Predictions of a model fitted to DFT (not calculations):

Calculations on Er₂(CN₂)NBr in Cmmm with ML-r²SCAN+rVV10 (remark: 4f levels left out) yield a predicted electronic band gap of 2.20 eV. Calculations on Ca₈Al₃InAg₃Pd in P-3m1 with ML-r²SCAN+rVV10 yield a predicted electronic band gap of 0.00 eV. With ML-r²SCAN+rVV10, we obtain for CoBe₂GaTe₄ in Pmn2₁ a predicted electronic band gap of 0.63 eV. With ML-r2SCAN, we obtain for Na₅Pb₂₄ in I-43m a predicted electronic band gap of 0.00 eV. Calculations on Na₂MgTi₃MoO₁₀ in P-1 with ML-r2SCAN yield a predicted electronic band gap of 0.48 eV. Calculations on YGaPaO₆ in P312 with ML-r2SCAN yield a predicted electronic band gap of 0.00 eV. Calculations on BiLaO2 in P63/mmc with ML-r2SCAN yield a predicted electronic band gap of 0.00 eV. Calculations on Ra₂TaPt₇Si₃ in I-4m2 with ML-r2SCAN yield a predicted electronic band gap of 0.00 eV. With ML-r2SCAN, we obtain for CoGaAl2 in P63/mmc a predicted electronic band gap of 0.00 eV. With ML-r²SCAN+rVV10, we obtain for BiZnO₂F in P4mm a predicted electronic band gap of 2.00 eV. With ML-r²SCAN+rVV10, we obtain for Ca4Bi2Ru2PtO6 in I4mm a predicted electronic band gap of 0.00 eV. Calculations on Ni7Ga5 in Cm with ML-r2SCAN yield a predicted electronic band gap of 0.00 eV. With ML-r²SCAN+rVV10, we obtain for Ca18IrPd2Au3 in P3m1 a predicted electronic band gap of 0.00 eV. Calculations on (NO)(MoO₃F) in P1 with ML-rev-vdW-DF2 yield a predicted electronic band gap of 1.68 eV. With ML-r2SCAN, we obtain for Gd₂NbO₅ in P2₁/c a predicted electronic band gap of 0.79 eV. Calculations on Bi3Zn2Sb3O14 in P21 with ML-r2SCAN yield a predicted electronic band gap of 3.00 eV.